Ti7BC3S3 (space group Fd-3m) was studied in ML-r2SCAN, where its volume-specific absorption cross-section σ$_{abs}$/V of a small sphere in H₂O (400–700 nm) equals 16.1 μm²/μm³.
Ta3SiSn4Ru4Rh4 (space group I4/mmm) was studied in ML-r2SCAN, where its volume-specific absorption cross-section σ$_{abs}$/V of a small sphere in H₂O (400–700 nm) equals 8.31 μm²/μm³.
Ti$_3$P$_2$ (space group I4/mmm, No. 139) was studied in ML-r2SCAN, where its volume-specific absorption cross-section σ$_{abs}$/V of a small sphere in H₂O (400–700 nm) equals 16.4 μm²/μm³.
Within ML-r2SCAN, LiPd2Sb (space group Fm-3m) is found to have a volume-specific absorption cross-section σ$_{abs}$/V of a small sphere in H₂O (400–700 nm) of 30.4 μm²/μm³.
CoV$_8$Mo$_3$ (space group P3m1, No. 156) was studied in ML-r2SCAN, where its volume-specific absorption cross-section σ$_{abs}$/V of a small sphere in H₂O (400–700 nm) equals 9.1 μm²/μm³.
Within ML-r2SCAN, Sc4Ru3Ir (space group I4/mmm) is found to have a volume-specific absorption cross-section σ$_{abs}$/V of a small sphere in H₂O (400–700 nm) of 15.8 μm²/μm³.
Within ML-r2SCAN, Fe$_{14}$AlY$_2$Si$_2$C (space group Cmmm, No. 65) is found to have a volume-specific absorption cross-section σ$_{abs}$/V of a small sphere in H₂O (400–700 nm) of 15.8 μm²/μm³.
PbRu$_2$Sc$_2$Hf$_3$ (space group Cmmm, No. 65) was studied in ML-r2SCAN, where its volume-specific absorption cross-section σ$_{abs}$/V of a small sphere in H₂O (400–700 nm) equals 12.2 μm²/μm³.
Zn$_8$Ir$_3$Tm$_3$ (space group Immm, No. 71) was studied in ML-r2SCAN, where its volume-specific absorption cross-section σ$_{abs}$/V of a small sphere in H₂O (400–700 nm) equals 18.3 μm²/μm³.
Within ML-r2SCAN+rVV10, Y$_8$SiTe$_3$Se$_3$ (space group R-3m, No. 166) is found to have a volume-specific absorption cross-section σ$_{abs}$/V of a small sphere in H₂O (400–700 nm) of 23.9 μm²/μm³.
Within ML-r2SCAN, Zn$_9$TaPd$_2$ (space group R-3m, No. 166) is found to have a volume-specific absorption cross-section σ$_{abs}$/V of a small sphere in H₂O (400–700 nm) of 11.8 μm²/μm³.
YSb (space group Pm-3m) was studied in ML-r2SCAN, where its volume-specific absorption cross-section σ$_{abs}$/V of a small sphere in H₂O (400–700 nm) equals 11.5 μm²/μm³.
Within ML-r2SCAN, Eu$_3$Mo$_2$W$_2$ (space group C2/m, No. 12) is found to have a volume-specific absorption cross-section σ$_{abs}$/V of a small sphere in H₂O (400–700 nm) of 12.6 μm²/μm³.
Within ML-r2SCAN, Pt$_{12}$CaB$_6$ (space group R-3m, No. 166) is found to have a volume-specific absorption cross-section σ$_{abs}$/V of a small sphere in H₂O (400–700 nm) of 15.8 μm²/μm³.
SnOs2Si2 (space group I4/mmm) was studied in ML-r2SCAN, where its volume-specific absorption cross-section σ$_{abs}$/V of a small sphere in H₂O (400–700 nm) equals 10.5 μm²/μm³.
Within ML-r2SCAN, Au$_2$Rh$_3$Bi$_6$Y$_6$Ba$_6$ (space group P4/mmm, No. 123) is found to have a volume-specific absorption cross-section σ$_{abs}$/V of a small sphere in H₂O (400–700 nm) of 13.4 μm²/μm³.